## Ni2ISi4 (space group R-3m, no. 166)
ML-r2SCAN results
bulk modulus K: 54 GPa

## EuRuH9 (space group P63/mmc)
ML-r2SCAN results
ε(0): 12.0

## CTi3 (space group Pm-3m, no. 221)
ML-r2SCAN+rVV10 results
predicted VBM–CBM gap: 0.00 eV

## AgMn2InS4 (space group P2221), Y on Ag's site
ML-HSE06 results
remark: further charges may be stable
ε(+/0) − Ev: 2.00 eV